Estimated by a model fitted to DFT

Compound  Case  Theory  Binding energy (positive if they attract) (Ti_Hf(-1) + H_i(-1) → Ti_Hf–H_i(-2)) [eV]
m-HfO2  H interstitial next to a Ti-for-Hf substitution  ML-predicted HSE06  -0.1